crystal  functional  valence offset (film less substrate) [eV]
Fm$\bar{3}$m HgF$_{2}$(100) on top of C2/c BiVO$_{4}$(110)  ML-r²SCAN+rVV10 with HSE06 band edges  -1.34
F-43m BeSe(110) on Ama2 Sr2SnS4(100)  ML-r²SCAN+rVV10 with HSE06 band edges  0.90